ML estimates (not simulated directly)

Zr<sub>2</sub>Sr<sub>5</sub>N<sub>6</sub> (C2/c) by ML-r²SCAN → lattice contribution to the thermal conductivity at 300 K (directional average, single isotope per element, r2SCAN + BTE) 1.87 W/(m K)
Cd<sub>2</sub>NiTe<sub>3</sub> (Cmc2<sub>1</sub>), at 300 K by ML-r2SCAN+rVV10 → lattice thermal conductivity without isotope scattering 2.48 W/(m K)
BaPF7 (P21/m), at 300 K by ML-r²SCAN → lattice thermal conductivity without isotope scattering 0.90 W/(m K)
KCdBr3 (C2/c), at 300 K by ML-r2SCAN+rVV10 → lattice thermal conductivity without isotope scattering 0.46 W/(m K)